Rough figures, taken from calculations and perturbed at random

- alpha-Al2O3 in R-3c, N on O's site: approximate DFT-HSE06 (1+/0) CTL above the VBM 1.18 eV
- GaN (gallium nitride), pair made of a Mn atom occupying a Ga lattice site and a F interstitial defect: approximate DFT-HSE06 (remark: Mn_Ga–F_i can rearrange into a lower defect) (1-/2-) CTL above the VBM 2.84 eV
- β-Si3N4 in P63/m, Ge on Si's site next to Ti on Si's site: approximate DFT-HSE06 (remark: Ge_Si–Ti_Si(-3) has rearranged away from the named sites; some electrons of Ge_Si–Ti_Si(-3) may be the host's own) (1-/3-) CTL above the VBM 5.33 eV
- HfZrO4 in Pc, Mg on Hf's site next to Y on Hf's site, an ordered alloy: approximate DFT-HSE06 (remark: the host may rearrange around Mg_Hf–Y_Hf(+1); Mg_Hf–Y_Hf can rearrange into a lower defect) (1+/0) CTL above the VBM 0.58 eV
- monoclinic zirconia, pair made of a Hf atom occupying a Zr lattice site and a F interstitial defect: approximate DFT-HSE06 (remark: Hf_Zr–F_i can rearrange into a lower defect) (0/1-) CTL above the VBM 1.21 eV
- monoclinic HfO2 in P21/c, Sr on Hf's site next to Ti on Hf's site: approximate DFT-HSE06 (remark: the host may rearrange around Sr_Hf–Ti_Hf(+1); a lower state of Sr_Hf–Ti_Hf(+1) may be missing; the host may rearrange around Sr_Hf–Ti_Hf(0)) (1+/0) CTL above the VBM 0.69 eV
- rhombohedral lanthanum aluminate in R3̄c, lanthanum–oxygen divacancy: approximate DFT-HSE06 (1+/0) CTL above the VBM 0.19 eV
- zinc-blende GaP in F-43m, Si on Ga's site next to Si on Ga's site: approximate DFT-HSE06 (2+/1+) CTL above the VBM 1.99 eV
- β-Ga2O3 in C2/m, vacancy of O next to interstitial H: approximate DFT-HSE06 (remark: the atom fills the vacancy; at or just beyond a band edge in HSE06) (1+/1-) CTL above the VBM 3.92 eV
- α-quartz silica, pair made of a Hf atom occupying a Si lattice site and an O-site vacancy: approximate DFT-HSE06 (remark: at or just beyond a band edge in HSE06) (1-/2-) CTL above the VBM 7.74 eV
- bixbyite In2O3 in Ia-3, F on O's site next to Mo on In's site: approximate DFT-HSE06 (4+/3+) CTL above the VBM 1.51 eV
- 4H-silicon carbide, pair made of a B atom occupying a C lattice site and a B atom occupying a Si lattice site: approximate DFT-HSE06 (remark: at or just beyond a band edge in HSE06) (1+/0) CTL above the VBM -0.31 eV
- wurtzite AlN in P63mc, Ca on Al's site next to O on N's site: approximate DFT-HSE06 (remark: at or just beyond a band edge in HSE06) (0/2-) CTL above the VBM 5.73 eV
- 2H-tungsten diselenide in P6₃/mmc, pair made of a Mo atom occupying a W lattice site and a H interstitial defect: approximate DFT-HSE06 (1+/0) CTL above the VBM 0.94 eV
- Si (silicon), pair made of a C interstitial defect and a F interstitial defect: approximate DFT-HSE06 (remark: at or just beyond a band edge in HSE06) (2+/0) CTL above the VBM 0.11 eV
- CdTe (cadmium telluride), pair made of an In atom occupying a Cd lattice site and a Cd-site vacancy: approximate DFT-HSE06 (1+/1-) CTL above the VBM 0.65 eV
- cubic diamond (carbon), pair made of a substitutional Ge atom and the C self-interstitial: approximate DFT-HSE06 (remark: Ge_C–C_i(-2) may not be converged) (1-/2-) CTL above the VBM 5.05 eV
- diamond-cubic Ge in Fd-3m, Si on Ge's site next to a vacancy of Ge: approximate DFT-HSE06 (2-/3-) CTL above the VBM 0.43 eV
- tungstenite (tungsten disulfide) in P6₃/mmc, pair made of a W-site vacancy and a H interstitial defect: approximate DFT-HSE06 (remark: v_W–H_i(-3) may not be converged; at or just beyond a band edge in HSE06) (2-/3-) CTL above the VBM 1.31 eV
- MgO (magnesium oxide), pair made of a Ga atom occupying a Mg lattice site and a N atom occupying an O lattice site: approximate DFT-HSE06 (remark: Ga_Mg–N_O(+4) may not be converged) (4+/2+) CTL above the VBM 0.13 eV
- Cu₂O (cuprous oxide) in Pn3̄m, pair made of a Cl atom occupying an O lattice site and a Zn atom occupying a Cu lattice site: approximate DFT-HSE06 (remark: the host may rearrange around Cl_O–Zn_Cu(-1)) (0/1-) CTL above the VBM 1.94 eV
- 2H-molybdenum disulfide in P6₃/mmc, molybdenum divacancy: approximate DFT-HSE06 (remark: v_Mo–v_Mo(-3) may not be converged; v_Mo–v_Mo can rearrange into a lower defect) (2-/3-) CTL above the VBM 1.34 eV
- GaAs (gallium arsenide), pair made of a Si atom occupying an As lattice site and a Ga-site vacancy: approximate DFT-HSE06 (remark: Si_As–v_Ga(0) can rearrange into a lower defect; Si_As–v_Ga can rearrange into a lower defect) (0/2-) CTL above the VBM 0.43 eV
- hafnon (hafnium silicate), N atom occupying an O lattice site: approximate DFT-HSE06 (remark: N_O(+5) may not be converged; the host may rearrange around N_O(+5)) (5+/2+) CTL above the VBM 1.07 eV